# Surrogate-model predictions for real and hypothetical materials

orthorhombic AsCsIrPtSi in #20 by ML-r2SCAN => shear modulus G 28.7 GPa
trigonal CaO6SnTe in #149, V_O^×, at the O-rich extreme by ML-r2SCAN => ΔEf 3.16 eV
NaBi4Zn2O4F9 in Cmc21 by ML-HSEsol => predicted electronic band gap 4.50 eV
rhombohedral ordered MgMn3In0.25Ga1.75 in #160 by ML-r2SCAN => E_f -0.12 eV atom⁻¹
a-Zr0.62Mg0.38Ox by ML-r2SCAN+rVV10 (remark: a learned potential made the glass) => material density 4.78 g/cm^3
a-Se0.53Ga0.37Sb0.1 by ML-HSE06 (remark: a learned potential made the glass) => predicted energy gap excluding band tails 2.30 eV
AuPb3/InAlAs2(001) metal-semiconductor junction by ML-r2SCAN => interface energy E_int 0.58 J m-2
(20-1) monoclinic BiSc3Se6 surface in #11 by ML-r2SCAN+rVV10 => IP 5.32 eV